Approximate values from a learned model for possibly hypothetical materials

At the ML-r2SCAN+rVV10 level, tetragonal Al(H2PO2)3 (I4_1/amd, tetragonal) (remark: without LO-TO splitting) shows a maximum zone-center phonon frequency (no LO-TO splitting) of 2481 1/cm.
At the ML-r2SCAN level, non-crystalline Si0.64Ta0.25La0.11O2.07 (remark: a learned potential made the glass) shows an estimated band gap including tail states of 4.06 eV.
At the ML-r2SCAN level, monoclinic Pb4As3(20-1) (C2/m, monoclinic) shows a CH3 adsorption energy using the regularized-restored SCAN (r²SCAN) functional of 0.93 eV.
According to ML-r2SCAN+rVV10 with HSE06 band edges, Pnma Sb2Se3(101) on Pnma BaCO3(101) has an E_v(film) - E_v(substrate) of 1.26 eV.
According to ML-r2SCAN+rVV10, amorphous Ge10Te43Se47 (remark: a learned potential made the glass) has a mass per unit volume of 4.96 g cm⁻³.
At the ML-HSE06 level, trigonal Na2CoTe2Cl (P-3m1, trigonal) shows an estimated band gap of 1.12 eV.
According to ML-HSE06, orthorhombic lanthanum cobaltite (Pnma, orthorhombic) has an estimated band gap of 2.60 eV.
At the ML-r2SCAN level, HfZnGaAl (Pmmm) shows an estimated band gap of 0.00 eV.